Estimates, from a fitted model

Columns: ML-estimated fundamental band gap [eV]; ML-estimated Young's modulus E [gigapascals]
BaBeGeO₄ (Cm, monoclinic) | 5.5 120
NaGaSSe | 3.1 36
GaSe₀.₉₈S₀.₀₂ | 2.1 48
Sr₂Mn₀.₆₈Ni₀.₃₂TeO₆ | 3.1 140
In₀.₉₈Al₀.₀₂Sb (indium aluminum antimonide) | 0.24 55
Y₀.₃Dy₂.₇Al₀.₅GeS₇ | 2.5 90
Na0.2K0.8O | 3.0 43
ordered Li₀.₅K₁.₅SnSeO₆ | 4.1 72
Sr₅.₅₂Ba₀.₄₈Mg₇H₂₆ (strontium barium magnesium hydride) (C2/m, monoclinic) | 3.7 75
SrLa₂MoO₇ (strontium lanthanum molybdenum oxide) | 3.1 120
Te₀.₆PdS₀.₄O₄ | 2.0 46
Rb2K0.7Na0.3EuBr6 | 2.4 17
Ni₇Mo₂H₂S₄O₂₂ | 2.7 100
In0.07Ga0.93Se | 2.0 47
Rb₀.₈₅Na₀.₁₅Br (rubidium sodium bromide) | 6.7 18
Ga₀.₉₅Al₀.₀₅S (gallium aluminum sulfide) (R3̄m, rhombohedral) | 2.6 54
ZnCS₂ | 3.1 39
HoFe0.54Cr0.46O3 (Pnma) | 1.9 230
Li5Mn6Cr3H6O22 | 1.8 120
Cu2W3O8 (C2/c) | 1.0 170
Sb₀.₇Bi₁.₃Se₃ | 0.75 42
NaSiAsS₄ | 2.7 28
Sr₀.₀₄TiPb₀.₉₆O₃ (strontium titanium lead oxide) | 3.6 120
Dy(AlS2)3 | 2.9 76
C₃H₁₀PI | 4.9 10
Pd₆AsS₅Cl | 1.2 71
InAs₀.₂₇P₀.₇₃ | 1.1 80
Rb₀.₈₅Na₀.₁₅Ca₂Nb₃O₁₀ | 3.5 140
rubidium tetrafluorozincate (Rb₂ZnF₄) | 7.5 50
KFe₂BiSe₅ (potassium iron bismuth selenide) | 0.60 30
Mo₀.₉₂W₀.₀₈N₂ (molybdenum tungsten nitride) | 1.4 270
KMo2S6Y (Pnma) | 1.2 59